Estimates, from a fitted model

For each compound: ML-estimated lattice parameter [Å]; ML-estimated temperature of fusion [kelvin]; ML-estimated volume per atom [Å³ per atom]; ML-estimated coefficient of linear thermal expansion [10⁻⁶ K⁻¹]
Co11ZrSr (space group I4/mmm, No. 139) | 8.51, 1500, 13.55, 11.4
Mn3Cu0.68In0.32N0.83 (space group Pm-3m, No. 221) | 4.089, 1400, 12.36, 13.3
IrNiBa2O6 (space group I4/m, No. 87) | 6.89, 1700, 13.33, 11.6
V2Fe10La (space group I4/mmm, No. 139) | 8.72, 1500, 13.66, 10.5
AuOs2Zr4 (space group Fd-3m, No. 227) | 10.94, 2100, 18.99, 7.1
Ge1.01Te0.9S0.1 (space group R3m, No. 160) | 4.441, 840, 26.7, 15.1
Pd2GdGe (space group Fm-3m, No. 225) | 6.85, 1500, 17.92, 14.5
MnSi0.895Sn0.105 (space group P2_13, No. 198) | 5.298, 1500, 12.52, 12.2
Nd2B3Ni7 (space group P6/mmm, No. 191) | 5.226, 1600, 12.39, 11.1
Ti3Al2CuO (space group Fd-3m) | 10.18, 1700, 13.47, 11.3
Ce0.95Nd0.05O2 (space group Fm-3m, No. 225) | 5.569, 2800, 13.36, 11.3
Nb0.1V0.9 (space group Im-3m) | 4.232, 2100, 14.26, 8.4
GdGaPd (space group P-62m) | 6.93, 1400, 19.82, 13.7
Mn1.66Fe0.02In0.8Sn0.2 (space group P6_3/mmc, No. 194) | 6.76, 1200, 16.86, 18.5
C10O (space group Im-3, No. 204) | 7.45, 1500, 9.29, 10.8
Al0.4Ga0.6Sb (space group P63mc) | 4.408, 1000, 28.6, 5.7
CuAlGe (space group P-62m, No. 189) | 6.261, 910, 15.31, 17.0
Bi2Cd2Na (space group P4/nmm) | 4.475, 610, 29.2, 25.1
Cr0.39CuS4Ir1.61 (space group Fd-3m, No. 227) | 10.10, 1400, 17.08, 8.5
Cu3La7S13Br (space group F-43c, No. 219) | 10.73, 1600, 22.7, 13.0
TlNa3F6 (space group Fd-3, No. 203) | 8.85, 990, 13.89, 29.5
K2BaMo2O6 (space group R-3m, No. 166) | 4.202, 1600, 14.34, 13.8
Yb3Ge4Ir4 (space group I-43m, No. 217) | 8.36, 1800, 18.10, 10.1
Gd2AsO2 (space group I4/mmm, No. 139) | 3.860, 2000, 18.57, 13.9
VCr3Ag2S8 (space group R-3m) | 8.54, 1300, 18.14, 10.4
Li5Ta2H9 (space group I4/mcm) | 5.929, 900, 8.69, 24.0
Y3Hf (space group P63/mmc) | 3.856, 1700, 29.9, 8.7
MnK2As2O7 (space group P-42_1m, No. 113) | 8.15, 1100, 16.20, 17.7
OsMn1.2Co0.14Ni0.56O4 (space group Fd-3m, No. 227) | 8.51, 1600, 10.86, 7.5
SbTeIO3 (space group P4/nmm, No. 129) | 6.082, 850, 20.6, 19.7
Ag0.0342Na1.1058Mg1.83Al4.74Si1.23O12 (space group P6_3/m, No. 176) | 9.11, 1800, 11.27, 7.0
KBe0.2Hg0.8Sb (space group P63/mmc) | 5.165, 830, 32.6, 25.8